Calculated results with some random noise added

rutile GeO2 (P42/mnm), Al_Ge-Al_Ge pair
functional: approximate HSE06
binding energy (positive if they attract) (Al_Ge(-1) + Al_Ge(-1) → Al_Ge–Al_Ge(-2)): -0.56 eV

silicon, nearest-neighbor pair of a Na_i interstitial and Ga in place of one Si atom
functional: approximate HSE06
binding energy at E_F = the conduction band's bottom: 0.59 eV

zinc-blende AlAs, complex of C at an As site and substitutional Si on the Al sublattice
functional: approximate HSE06
complex binding energy with E_F at the valence band's top: 0.39 eV

4H-SiC (P63mc), B on C's site next to Ga on Si's site
functional: approximate HSE06
charge-neutral pair binding energy: 1.03 eV